Estimated by a model fitted to DFT

With ML-estimated r2SCAN+rVV10, we obtain for R-3m Bi(01-12) on Pnma BaCu2S2(001) (remark: this method failed a lab check: work of separation) a work of separation of 0.84 J/m².
Calculations on hexagonal ZrB2 (10-11)/rhombohedral AgScO2 (01-12) with ML-estimated r2SCAN+rVV10 (remark: this method failed a lab check: work of separation) yield a work of separation of 2.04 J/m².
With ML-estimated r2SCAN+rVV10, we obtain for D03 LaMg3 (111)/monoclinic Sc2Si2O7 (110) (remark: this method failed a lab check: work of separation) a work of separation of 1.07 J/m².
Calculations on zircon-type GdVO4 (100)/rhombohedral Sb2Te2Se (0001) with ML-estimated r2SCAN+rVV10 yield a work of separation of 0.28 J/m².
With ML-estimated r2SCAN+rVV10, we obtain for orthorhombic Ag2SiO3 (001)/trigonal SnS2 (0001) a work of separation of 0.42 J/m².
With ML-estimated r2SCAN+rVV10, we obtain for AlB2-type YbSi2 (11-20)/fcc Rh (111) a work of separation of 3.97 J/m².
With ML-estimated r2SCAN+rVV10, we obtain for I-42m Cu2CdSnS4(001) on I4/mmm BaO2(001) a work of separation of 0.51 J/m².
Calculations on the V (110)–Sr-ended SrSnO3 (010) interface with ML-estimated r2SCAN+rVV10 (remark: this method failed a lab check: a work of adhesion's change between two substrates) yield a work of separation of 1.56 J/m².
With ML-estimated r2SCAN+rVV10, we obtain for hexagonal WC (10-11)/rutile CoF2 (100) (remark: this method failed a lab check: work of separation) a work of separation of 1.96 J/m².
Calculations on β′-TaRu (110)/fcc Pd (110) with ML-estimated r2SCAN+rVV10 yield a work of separation of 4.87 J/m².
Calculations on rhombohedral KYS2 (10-14)/hexagonal BeO (10-10) with ML-estimated r2SCAN+rVV10 yield a work of separation of 1.06 J/m².
With ML-estimated r2SCAN+rVV10, we obtain for tetragonal V3B2 (100)/hexagonal C (0001) a work of separation of 1.32 J/m².
Calculations on tetragonal MgF2 (100)/orthorhombic YF3 (010) with ML-estimated r2SCAN+rVV10 yield a work of separation of 0.7 J/m².
Calculations on orthorhombic LiC (011)/β-BaCu4S3 (021) with ML-estimated r2SCAN+rVV10 yield a work of separation of 1.02 J/m².
With ML-estimated r2SCAN+rVV10, we obtain for hexagonal NbSe2 (0001)/hexagonal Na3As (0001) (remark: this method failed a lab check: work of separation) a work of separation of 0.75 J/m².
Calculations on monoclinic SrGa4O7 (100)/orthorhombic RuAs2 (010) with ML-estimated r2SCAN+rVV10 yield a work of separation of 1.58 J/m².